ML estimates for known or invented materials (not calculations):

According to ML-r²SCAN, Ge3TeSe2 [#164] has an electron effective mass of 0.169 electron masses.